ML-r2SCAN+rVV10 predicts that rhodium(111) on tellurium dioxide (100) (remark: this method failed a lab check) has a reversible work per unit area to separate the interface into two free surfaces of 1.03 J m-2.
ML-r2SCAN+rVV10 with HSE06 band edges predicts that Ti$_3$InN(111) [Pm$\bar{3}$m] on lanthanum oxyfluoride (001) [P4/nmm] (remark: this method failed a lab check) has an electron injection barrier of 2.42 eV.
ML-r2SCAN+rVV10 predicts that Si$_2$TiZn$_2$ [P$\bar{3}$m1, trigonal] has a predicted band gap of 0.00 eV.
ML-r2SCAN+rVV10 gives the (103) CdCl$_6$Cs$_2$Sr surface [I4/m, tetragonal] a surface energy γ of 0.36 J m-2.
ML-DFT (r2SCAN) gives the (101) Ge$_2$Mg$_2$Sr surface [P2$_1$/c, monoclinic] a surface energy γ of 0.76 J m-2.
ML-r2SCAN+rVV10 with HSE06 band edges predicts that the N$_\text{Se}$ defect in MoSe$_2$ [P6$_3$/mmc, hexagonal] (remark: further charges may be stable) has a (0/1−) acceptor level above the valence band of 0.28 eV.
ML-DFT (r2SCAN) gives GeK$_2$Li$_2$S$_4$ [P2/c, monoclinic] a static dielectric constant κ of 8.6.
ML-HSE06 + SOC gives In0.6875Ga0.3125As/In0.875Ga0.125As0.6875P0.3125 on InP(001) (remark: this method failed a lab check) a valence band offset of In$_{0.6875}$Ga$_{0.3125}$As with respect to In$_{0.875}$Ga$_{0.125}$As$_{0.6875}$P$_{0.3125}$ of 0.10 eV.
ML-r2SCAN+rVV10 gives Ag(001) on KMgF3(110) (cubic perovskite structure) (remark: this method failed a lab check) a reversible work per unit area to separate the interface into two free surfaces of 0.46 J m-2.
ML-DFT (r2SCAN) gives AuCa$_2$PdSb$_2$Y$_2$ [Pbcn, orthorhombic] a r2SCAN electronic dielectric constant of 15.4.
ML-DFT (r2SCAN) predicts that the (10$\bar{1}$0) AgCu$_3$Ga$_3$Li$_6$Mn surface [P$\bar{6}$m2, hexagonal] has a work function of 3.04 eV.
ML-DFT (r2SCAN) gives Co$_2$Ge$_4$Pa$_3$ [C2/m, monoclinic] (remark: without LO-TO splitting) a highest optical phonon frequency at Γ of 254 cm^-1.
ML-HSEsol gives As$_2$Ba$_8$Li$_7$Mn$_2$Sb$_7$ [P1, triclinic] (remark: without LO-TO splitting) a highest optical phonon frequency at Γ of 353 cm^-1.
ML-r2SCAN+rVV10 gives Ag$_3$NbS$_3$Se [R3m, rhombohedral] (remark: without LO-TO splitting) a highest optical phonon frequency at Γ of 396 cm^-1.
ML-hybrid DFT (HSE06) gives BeCaSe$_2$ [P$\bar{4}$m2, tetragonal] a predicted band gap of 2.80 eV.
ML-DFT (r2SCAN) gives amorphous Hf46Ta42W12 oxide (remark: a learned potential made the glass) a static relative permittivity of 16.8.